According to ML-r2SCAN with HSE06 band edges, WB deposited on β-Ga₂O₃(010) (remark: this method failed a lab check) has an n-SBH of 0.54 eV.
At the ML-r2SCAN with HSE06 band edges level, La₃In deposited on GaAs(100) (remark: this method failed a lab check) shows an n-SBH of 0.19 eV.
According to ML-r2SCAN with HSE06 band edges, Mo deposited on AlGaN₂(000-1) (remark: this method failed a lab check) has an n-SBH of 1.90 eV.
According to ML-r2SCAN with HSE06 band edges, TiP on O-terminated diamond(111) (remark: this method failed a lab check) has an n-SBH of 3.25 eV.
At the ML-r2SCAN with HSE06 band edges level, MoIr on c-BN(001) (remark: this method failed a lab check) shows an n-SBH of 3.58 eV.
At the ML-r2SCAN with HSE06 band edges level, HfW₂ deposited on GaAs(100) (remark: this method failed a lab check) shows an n-SBH of 0.51 eV.
At the ML-r2SCAN with HSE06 band edges level, Pd2Si on Ga2AsP(001) (remark: this method failed a lab check) shows an n-SBH of 1.21 eV.
According to ML-r2SCAN with HSE06 band edges, HfSi₂ deposited on ZnO(000-1) (remark: this method failed a lab check) has an n-SBH of 0.19 eV.
At the ML-r2SCAN with HSE06 band edges level, Pd₂As deposited on AlGaN₂(0001) (remark: this method failed a lab check) shows an n-SBH of 1.77 eV.
At the ML-r2SCAN with HSE06 band edges level, Ti3AlC2 on 3C-SiC(001) (remark: this method failed a lab check) shows an n-SBH of 0.22 eV.
At the ML-r2SCAN with HSE06 band edges level, Hf2Si on diamond(111) (remark: this method failed a lab check) shows an n-SBH of 4.12 eV.
At the ML-r2SCAN with HSE06 band edges level, RhBi deposited on ZnTe(001) (remark: this method failed a lab check) shows an n-SBH of 1.39 eV.
According to ML-r2SCAN with HSE06 band edges, Zr₂Ag deposited on AlN(0001) (remark: this method failed a lab check) has an n-SBH of 2.80 eV.
At the ML-r2SCAN with HSE06 band edges level, Zr2Ni on ZnO(10-10) (remark: this method failed a lab check) shows an n-SBH of -0.25 eV.
According to ML-r2SCAN with HSE06 band edges, FeCo2Si on diamond(110) (remark: this method failed a lab check) has an n-SBH of 4.26 eV.
According to ML-r2SCAN with HSE06 band edges, Ca₅Au₃ deposited on ZnS(001) (remark: this method failed a lab check) has an n-SBH of 0.64 eV.